Estimates, from a fitted model

# ML-estimated forbidden gap [eV]; ML-estimated formation enthalpy per atom [eV/atom]; ML-estimated heat conductivity [W m⁻¹ K⁻¹]; ML-estimated volume per atom [Å^3]
GaFeS0.3O2.7: 2.4, -1.84, 3.37, 12.21
SbO: 2.0, -1.20, 3.54, 18.10
Mg3Ta2ZnO9: 4.8, -2.98, 3.03, 10.82
YbCe0.98La0.02S3: 1.3, -2.30, 1.13, 23.0
Si2B15Br3O25: 6.9, -2.60, 4.16, 12.06
TbCuO3: 1.2, -2.32, 4.50, 11.55
Nd1.01La0.99Zr2O7: 4.9, -3.84, 1.52, 14.05
DyHS (space group P63/mmc, no. 194): 2.6, -1.72, 4.58, 15.33